Crystal, Symmetry, Theory, Estimated band gap [eV]
Ge₂Ta₂Tc₅, I4/mmm, ML-r2SCAN meta-GGA, 0.00